# Output of a DFT surrogate (not simulated directly)

Within ML-r²SCAN+rVV10, amorphous Si36N64 at 2.717 g/cm³ (remark: a learned potential made the glass) is found to have a Young's modulus (Y) of 290 GPa.
Sc$_{2}$O$_{3}$–Y$_{2}$O$_{3}$–SiO$_{2}$ glass (36.6 mol% Sc$_{2}$O$_{3}$, 26 mol% Y$_{2}$O$_{3}$, 37.4 mol% SiO$_{2}$) was studied in ML-r²SCAN+rVV10 (remark: a learned potential made the glass), where its Young's modulus (Y) equals 113 GPa.